Rough figures, taken from calculations and perturbed at random

The Sc-La pair (Sc_Hf–La_Hf) in polar orthorhombic HfO2 (Pca2_1, #29) was studied in approximate hybrid DFT (HSE06) (remark: the host may rearrange around La_Hf–Sc_Hf(0)), where its transition level (0/2−) below Ec equals 4.96 eV. Within approximate hybrid DFT (HSE06), F on O's site next to N on O's site in hexagonal La2O3 (P-3m1) is found to have a transition level (0/2−) below Ec of -0.17 eV. The Ga-Ga pair (Ga_Ti–Ga_Ti) in rutile TiO2 was studied in approximate hybrid DFT (HSE06) (remark: sensitive to the host's soft mode; Ga_Ti–Ga_Ti can rearrange into a lower defect), where its transition level (0/2−) below Ec equals 2.58 eV. The Ti-Si pair (Ti_Al–Si_Al) in α-Al2O3 (R-3c, #167) was studied in approximate hybrid DFT (HSE06), where its acceptor level (0/1−) below Ec equals 1.15 eV.